Calculated results with some random noise added

compound & space group & system & functional & remark & result \\
\hline
monoclinic Ga2O3 & - & Be_Ga substitution paired with F on the O site & approximate HSE06 & - & complex binding energy, Be_Ga(-1) + F_O(+1) → Be_Ga–F_O(0) 1.19 eV \\
m-ZrO2 & - & Ta on Zr's site next to a vacancy of O & approximate HSE06 & - & fixed-charge binding energy for Ta_Zr(+1) + v_O(+2) → Ta_Zr–v_O(+3) -0.32 eV \\
wurtzite GaN & P63mc & nearest-neighbour pair of the C_Ga substitutional defect and Mg occupying one Ga site & approximate HSE06 & - & binding energy (positive if they attract) (between neutral defects) 3.52 eV \\
α-Al2O3 & R-3c & one Y atom in place of a host Al atom directly beside Y substituting for Al & approximate HSE06 & - & binding energy (positive if they attract) (Y_Al(0) + Y_Al(0) + e⁻ → Y_Al–Y_Al(-1)) 0.25 eV \\
argutite (GeO2) & - & nearest-neighbour configuration of the Si-on-Ge substitution and Si occupying one Ge site & approximate HSE06 & - & binding energy for E_F pinned at the conduction band's bottom 0 eV \\
4H-SiC & - & vanadium replacing Si paired with a C-site vacancy & approximate HSE06 & - & binding energy (positive if they attract) (Fermi level at the conduction band's bottom) 2.81 eV \\
BN & F-43m & vacancy on the nitrogen site beside carbon in place of one boron atom & approximate HSE06 & C_B–v_N can rearrange into a lower defect; v_N can rearrange into a lower defect & binding energy associated with C_B(+1) + v_N(-1) → C_B–v_N(0) 2.86 eV \\
ZB GaAs & - & O occupying one As site with one Ga atom in place of a host As atom as its nearest neighbour & approximate HSE06 & the host may rearrange around O_As(-1) & binding energy evaluated at the conduction band's bottom 0.24 eV \\
cubic In2O3 & - & F_i interstitial beside a vacancy on the indium site & approximate HSE06 & v_In–F_i(0) can rearrange into a lower defect; the host may rearrange around v_In–F_i(0); v_In–F_i can rearrange into a lower defect; F_i can rearrange into a lower defect & binding energy associated with v_In(0) + F_i(0) → v_In–F_i(0) 1.16 eV \\
bixbyite Y2O3 & - & complex of Al on the Y site and substitutional Si on the Y sublattice & approximate HSE06 & - & neutral-state association energy 0.51 eV \\
beta-Si3N4 & - & nearest-neighbor pair of a Si_N substitution and Mg in place of one Si atom & approximate HSE06 & - & charge-neutral pair binding energy 5.61 eV \\
monoclinic HfO2 & - & first-neighbour pair formed by interstitial Cu and a single Ca atom replacing Hf & approximate HSE06 & - & binding energy (positive if they attract) (Ca_Hf(-2) + Cu_i(+2) → Ca_Hf–Cu_i(0)) 1.24 eV \\
wurtzite AlN & - & Ge_Al-Ge_Al complex & approximate HSE06 & - & pair binding energy at total charge +2 -0.5 eV \\
CaF2 & Fm-3m & Na_Ca-Na_Ca complex & approximate HSE06 & - & binding energy of the complex formed via Na_Ca(0) + Na_Ca(+1) → Na_Ca–Na_Ca(+1) 0.68 eV \\
tetragonal SrTiO3 & - & complex of a missing Ti atom and interstitial H & approximate HSE06 & sensitive to the host's soft mode; the perfect host can distort, which the reference lacks; the host may rearrange around v_Ti–H_i(+1); the host may rearrange around v_Ti(0); v_Ti can rearrange into a lower defect & binding energy when E_F lies at the host's own trapped hole's level 0.95 eV \\
c-Si & - & V_Si-F_i pair & approximate HSE06 & - & defect-pair binding energy for v_Si(0) + F_i(+1) → v_Si–F_i(+1) 1.69 eV \\
HfZrO4 & Pc & W_Hf substitutional defect and the V_O defect side by side, an ordered alloy & approximate HSE06 & some electrons of W_Hf–v_O(-4) may be the host's own; some electrons of W_Hf(-3) may be the host's own & binding energy (attraction positive) for W_Hf(-3) + v_O(-1) → W_Hf–v_O(-4) 1.12 eV \\
bulk 2H-WS2 & - & N on S's site next to Re on W's site & approximate HSE06 & the donor level of Re_W is probably too deep & binding energy of the 0 complex 0.25 eV \\
zinc-blende ZnSe & F-43m & first-neighbour pair formed by the Cl-on-Se substitution and the Zn monovacancy & approximate HSE06 & - & binding energy (attraction positive) for Cl_Se(+1) + v_Zn(-2) → Cl_Se–v_Zn(-1) 1.28 eV \\
wurtzite ZnO & - & In on the Zn sublattice as a nearest neighbour of one In atom in place of a host Zn atom & approximate HSE06 & - & binding energy associated with In_Zn(+1) + In_Zn(+1) → In_Zn–In_Zn(+2) -0.52 eV \\
bulk 2H-WSe2 & - & Cl_Se-H_i complex & approximate HSE06 & - & binding energy (positive if they attract) (Fermi level at the valence band's top) -0.58 eV \\
InGaZnO4 & P2/m & lithium at a zinc site paired with a fluorine atom at an interstitial site, an ordered alloy & approximate HSE06 & Li_Zn–F_i can rearrange into a lower defect; F_i can rearrange into a lower defect & complex binding energy for total charge -1 0.33 eV \\
zinc-blende InP & - & O-on-P substitution next to a single C atom replacing P & approximate HSE06 & - & energy released by the reaction C_P(-1) + O_P(+1) → C_P–O_P(0) 0.71 eV \\
molybdenite (MoS2) & P63/mmc & C on S's site next to a vacancy of Mo & approximate HSE06 & C_S–v_Mo(-2) can rearrange into a lower defect; C_S–v_Mo can rearrange into a lower defect; v_Mo(-3) may not be converged & binding energy (positive if they attract) (Fermi level at the conduction band's bottom) 0.83 eV \\
α-quartz SiO2 & - & Al_Si-Al_Si pair & approximate HSE06 & - & binding energy of the -2 complex -1.41 eV \\
litharge-type SnO & - & Ga at a Sn site next to substitutional K on the Sn sublattice & approximate HSE06 & - & fixed-charge binding energy for Ga_Sn(+1) + K_Sn(-1) → Ga_Sn–K_Sn(0) 0.22 eV \\